Machine-learning estimates, not calculations

ML-estimated HSE06 gives substitutional Ag on the Si sublattice next to a Si vacancy in 4H-SiC [P63mc] a binding energy (positive if they attract) (Ag_Si(-2) + v_Si(-1) → Ag_Si–v_Si(-3)) of 0.06 eV.

ML-estimated HSE06 predicts that the nearest-neighbour configuration of Te substituting for O and an interstitial H atom in polar orthorhombic HfO2 (remark: shallow levels aren't counted) has a +5/+3 transition level relative to the CBM (downward) of 5.04 eV.

ML-predicted r2SCAN gives Ru(i), q = 0 in bixbyite In2O3 a migration enthalpy of 1.58 eV.

ML-HSE06 predicts that the Ta_Ga substitutional defect with one As atom in place of a host Ga atom as its nearest neighbour in zinc-blende GaAs has a neutral complex dissociation energy of 0.37 eV.

surrogate r2SCAN predicts that Ca_B bound to a nearest-neighbour B vacancy carrying total charge -4 in cubic BN has a migration barrier of 3.44 eV.

surrogate HSE predicts that C on O's site next to interstitial vanadium (V, which isn't a vacancy) in rutile SnO2 [P42/mnm] has an E_b for neutral pair from neutral constituents (positive = bound) of 2.56 eV.

surrogate HSE06 gives substitutional Ag on the Zr site directly beside one Ga atom in place of a host Hf atom in Hf0.5Zr0.5O2 in hafnia's polar orthorhombic form, with Hf and Zr in alternate (001) planes (remark: shallow levels aren't counted) a ε(-1/-2) referenced to the valence band edge of 1.21 eV.

ML-HSE06 predicts that the C_i-Ni_i pair in silicon (remark: shallow levels aren't counted) has a E(0/-1) − E_VBM of 0.98 eV.

surrogate r2SCAN predicts that substitutional Se on the O sublattice diffusing with a O vacancy with charge +2 in Y3Al5O12 [Ia-3d] (garnet) has a migration enthalpy of 2.12 eV.

ML-HSE06 gives the La-on-Zr substitution paired with one Sn atom in place of a host Si atom at nearest-neighbour distance in zircon, ZrSiO4 (remark: shallow levels aren't counted) a position of the -1/-2 level above the VBM of 6.14 eV.

ML-predicted HSE06 gives the 1NN complex of substitutional Te on the N site with As occupying one O site in Si2N2O [Cmc21] (remark: shallow levels aren't counted) a thermodynamic charge transition level (+2/+1) from the valence band of 0.89 eV.

ML-HSE06 gives B on Hf's site next to Sb on Si's site in hafnon, HfSiO4 an energy lowering upon pairing, B_Hf(0) + Sb_Si(+1) → B_Hf–Sb_Si(+1) of 0.9 eV.

ML-estimated r2SCAN predicts that Si(i) in charge state +2 in germanium has a migration barrier of 1.1 eV.

surrogate HSE06 predicts that the Zr_Ga-Ni_i complex in zinc-blende GaP [F-43m] (remark: shallow levels aren't counted) has a ε(+1/0) above the valence band maximum of 1.73 eV.

ML-predicted HSE06 predicts that a complex of a N atom occupying an O site and a Zn_Ge substitution in tetragonal GeO2 has a neutral complex dissociation energy of 1.08 eV.

estimated HSE06 predicts that substitutional Sn on the Zn site and the K interstitial on neighbouring sites in sphalerite ZnSe has a neutral binding energy of 0.26 eV.

ML-HSE06 predicts that Fe on the Al sublattice and a single F interstitial side by side in rhombohedral LaAlO3 has a binding energy of the neutral pair of 0.59 eV.

estimated HSE06 gives Cd on Zn's site next to interstitial Cu in wurtzite ZnO [P63mc] an equilibrium binding energy at mid-gap of 0.18 eV.

ML-estimated HSE06 gives a nearest-neighbor pair of a Cr atom at an interstitial site and Li on the Al site in zinc-blende AlAs [F-43m] a binding energy (positive if they attract) (Li_Al(-1) + Cr_i(+2) → Li_Al–Cr_i(+1)) of 1.56 eV.

estimated r²SCAN predicts that interstitial vanadium diffusion in MoS2 [P6_3/mmc] (bulk 2H, 1+ charge state) has a migration barrier of 1.18 eV.

estimated HSE06 gives a complex of Be replacing a B atom and a Sc_B substitution in zinc-blende BAs a complex binding energy for total charge -1 of 0.04 eV.

surrogate HSE06 predicts that the C_O-Li_i complex in cubic Sc2O3 [Ia-3] has a binding energy of the 0 complex of 0.7 eV.

ML-estimated r2SCAN gives the Be_N-V_N pair in ZrN (rock-salt) a migration barrier of 3.87 eV.

estimated HSE06 gives an antimony atom occupying a silicon site next to a vacancy on the silicon site in alpha-quartz SiO2 (remark: shallow levels aren't counted) a +1/0 level, VBM-referenced of 2.46 eV.